Surrogate-model predictions

[surrogate r2SCAN+rVV10] P63/mmc Ho(0001) on P3221 SiO2(10-10) (remark: this method failed a lab check: work of separation): work of separation W_sep = 3.47 J/m2
[surrogate r2SCAN+rVV10] orthorhombic ScGe(111) on orthorhombic HfGe2(010): work of separation W_sep = 2.1 J/m2
[surrogate r2SCAN+rVV10] hexagonal ZrTe(10-10) on orthorhombic CoAsS(010) (remark: this method failed a lab check: work of separation): work of separation W_sep = 1.33 J/m2
[surrogate r2SCAN+rVV10] C2/c ZrMo2O8(001) on I-42d CuAlSe2(110): work of separation W_sep = 0.75 J/m2
[surrogate r2SCAN+rVV10] Pnnm InS(010) on Fm-3m Li3Sb(111): work of separation W_sep = 0.93 J/m2
[surrogate r2SCAN+rVV10] hexagonal Hf5Al3N(10-10) on orthorhombic Sb2Se3(100) (remark: this method failed a lab check: work of separation): work of separation W_sep = 2.05 J/m2
[surrogate r2SCAN+rVV10] hexagonal V2GaC(0001) on SiO2(001) [I-42d] (remark: this method failed a lab check: work of separation): work of separation W_sep = 2.92 J/m2
[surrogate r2SCAN+rVV10] tetragonal NbP(101) on tetragonal In(101): work of separation W_sep = 1.95 J/m2
[surrogate r2SCAN+rVV10] monoclinic Pt3Si(11-1) on monoclinic SnNb2O6(100) (remark: this method failed a lab check: work of separation): work of separation W_sep = 1.25 J/m2
[surrogate r2SCAN+rVV10] cubic ScAl3(100) on tetragonal ZnSnAs2(110) (remark: this method failed a lab check: work of separation): work of separation W_sep = 1.37 J/m2
[surrogate r2SCAN+rVV10] cubic V3Sb(110) on cubic RuSi(110) (remark: this method failed a lab check: work of separation): work of separation W_sep = 5.65 J/m2
[surrogate r2SCAN+rVV10] cubic SrTl(111) on TiSi2(010) [Fddd]: work of separation W_sep = 1.61 J/m2
[surrogate r2SCAN+rVV10] cubic LaZn(110) on cubic La(110): work of separation W_sep = 1.83 J/m2
[surrogate r2SCAN+rVV10] orthorhombic Pd2B(110) on cubic ScNi2(110): work of separation W_sep = 3.78 J/m2
[surrogate r2SCAN+rVV10] monoclinic Nb2Se(001) on HfO2(110) [Pca21] (remark: this method failed a lab check: work of separation): work of separation W_sep = 1.34 J/m2
[surrogate r2SCAN+rVV10] cubic ThTe(110) on hexagonal PtSb(10-11): work of separation W_sep = 2.47 J/m2
[surrogate r2SCAN+rVV10] P4mm BaTiO3(110) on P21/m Bi2In4S9(100): work of separation W_sep = 0.79 J/m2
[surrogate r2SCAN+rVV10] orthorhombic CaAg(010) on cubic GaN(110) (remark: this method failed a lab check: work of separation): work of separation W_sep = 2.03 J/m2
[surrogate r2SCAN+rVV10] Fe(110) on RhSi(110) (FeSi structure) (remark: this method has passed no lab check, and failed one on pairs that react): work of separation W_sep = 3.65 J/m2
[surrogate r2SCAN+rVV10] tetragonal Hf3Si2(100) on hexagonal Ru(10-11): work of separation W_sep = 4.76 J/m2
[surrogate r2SCAN+rVV10] cubic FeCo(110) on monoclinic ZnWO4(110) (remark: this method failed a lab check: work of separation): work of separation W_sep = 1.8 J/m2
[surrogate r2SCAN+rVV10] hexagonal Hf(0001) on hexagonal PbI2(0001) (remark: this method failed a lab check: work of separation): work of separation W_sep = 0.87 J/m2
[surrogate r2SCAN+rVV10] cubic CoGa(111) on tetragonal RuO2(100): work of separation W_sep = 2.75 J/m2
[surrogate r2SCAN+rVV10] tetragonal MoSi2(110) on tetragonal La2O2Te(103) (remark: this method failed a lab check: work of separation): work of separation W_sep = 1.35 J/m2
[surrogate r2SCAN+rVV10] monoclinic TaTe2(20-1) on monoclinic Pt3Si(110): work of separation W_sep = 1.14 J/m2
[surrogate r2SCAN+rVV10] Pnma Ru2Si(100) on P6/mmm YGa2(10-11): work of separation W_sep = 3.51 J/m2
[surrogate r2SCAN+rVV10] I-42d AgInSe2(101) on Fm-3m CaF2(110): work of separation W_sep = 0.33 J/m2
[surrogate r2SCAN+rVV10] orthorhombic Ga(001) on tetragonal Mo2N(100): work of separation W_sep = 2.53 J/m2
[surrogate r2SCAN+rVV10] Cd(0001)/VSi2(0001) (C40 structure) (remark: this method has passed no lab check, and failed one on pairs that react): work of separation W_sep = 1.41 J/m2
[surrogate r2SCAN+rVV10] Hf(0001) on NaCl(001) (rock salt structure) (remark: this method failed a lab check: a work of adhesion's change between two substrates): work of separation W_sep = 0.54 J/m2
[surrogate r2SCAN+rVV10] tetragonal NbIr(110) on orthorhombic In4Se3(100) (remark: this method failed a lab check: work of separation): work of separation W_sep = 2.55 J/m2
[surrogate r2SCAN+rVV10] orthorhombic CaTi2O4(010) on cubic Mg2Si(111) (remark: this method failed a lab check: work of separation): work of separation W_sep = 1.25 J/m2